| Crystal | Symmetry | Functional | Ratio of absorption cross-section to particle volume for a small sphere suspended in water at wavelengths of 700 to 1350 nm [μm²/μm³] |
|---|---|---|---|
| orthorhombic Ta₂Nb₃Be | Cmmm | ML-r2SCAN | 3.62 |